Estimated by a model fitted to DFT

crystal & method & work of separation (WoS) [J m-2] \\
\hline
tetragonal MnIr(112)/bcc potassium(110) & surrogate r2SCAN+rVV10 & 1.41 \\
cubic yttrium dihydride (110)/hexagonal ZrNi$_3$(0001) & surrogate r2SCAN+rVV10 & 2.11 \\
hexagonal beryllium oxide (11$\bar{2}$0)/cubic ScNiBi(110) & surrogate r2SCAN+rVV10 & 0.54 \\
P6/mmm ScB2(10-11) on P63mc Ru7B3(10-10) & surrogate r2SCAN+rVV10 & 4.32 \\